Values estimated by a neural network for materials that may not exist (not calculations)

Task: estimate the ML-r2SCAN+U and HSE06 result for Na₄Hf₃PaTl₈F₂₄ [P1, #1].
Answer: low-frequency dielectric constant 14.5

Task: estimate the ML-r2SCAN result for the Ca₃InTe₄(110) surface [P4/nmm, #129].
Answer: work function φ 4.08 eV